Estimates for ideal, clean interfaces

formula & theory & remark & ideal work of separation [J m-2] \\
\hline
In(110)/Nb$_{3}$Sn(100) stack & estimated r²SCAN+rVV10 & - & 2.61 \\
P63/mmc Ru(10-10) on Fm-3m Pd(110) & estimated r²SCAN+rVV10 & - & 4.31 \\
Fm-3m LaMg3(111) on P63/mmc V2AlC(0001) & estimated r²SCAN+rVV10 & - & 2.74 \\
NdAlO$_{3}$(11$\bar{2}$0)/MgSe$_{2}$(110) stack & estimated r²SCAN+rVV10 & - & 0.9 \\
WN(10$\bar{1}$0)/FeAs$_{2}$(101) stack & estimated r²SCAN+rVV10 & this method failed a lab check: work of separation & 1.73 \\
Ta$_{2}$Si(112)/PbSe(111) stack & estimated r²SCAN+rVV10 & this method failed a lab check: work of separation & 2.03 \\
I4/mcm Mo5Si3(101) on R-3 SbI3(10-11) & estimated r²SCAN+rVV10 & this method failed a lab check: work of separation & 2.02 \\
BiOBr(001)/ZnCl$_{2}$(100) stack & estimated r²SCAN+rVV10 & - & 0.24 \\
NdAlO$_{3}$(11$\bar{2}$0)/ZrSe$_{3}$(001) stack & estimated r²SCAN+rVV10 & - & 0.52 \\
Pt(001) on Nb2C(01−12) (anti-CdI2 structure) & estimated r²SCAN+rVV10 & this method has passed no lab check, and failed one on pairs that react & 4.96 \\
RbCl(100)/CrN(100) stack & estimated r²SCAN+rVV10 & - & 0.45 \\
delafossite-type PtCoO$_{2}$(11$\bar{2}$0) covered by RuAl(110) & estimated r²SCAN+rVV10 & this method has passed no lab check, and failed one on pairs that react & 3.01 \\
YFeO$_{3}$(100)/CdP$_{2}$(100) stack & estimated r²SCAN+rVV10 & - & 1.13 \\
Nb$_{5}$Si$_{3}$(110)/CuInTe$_{2}$(110) stack & estimated r²SCAN+rVV10 & this method failed a lab check: work of separation & 2.41 \\
TlAsS$_{2}$(001)/cubic GeTe(100) stack & estimated r²SCAN+rVV10 & - & 0.33 \\
ErSb(100)/CuBSe$_{2}$(101) stack & estimated r²SCAN+rVV10 & this method failed a lab check: work of separation & 0.93 \\